Li6Ti2O7 (P-1) was studied in ML-r2SCAN meta-GGA, where its bulk modulus equals 109 GPa.

Within ML-HSE06 hybrid DFT, Al2Be3Ge3As8 (#217) is found to have a predicted band gap of 1.11 eV.

The (0001) surface plane of titanium vanadium carbide (Ti2V4C5) (#166) was studied in ML-GGA-PBEsol, where its surface energy equals 2.65 J/m².

a single-layer MoS2 channel with a Lu0.9P0.1O1.5 dielectric was studied in ML-r2SCAN with hybrid band edges (remark: a learned potential made the glass; this method failed a lab check), where its electron barrier equals 3.30 eV.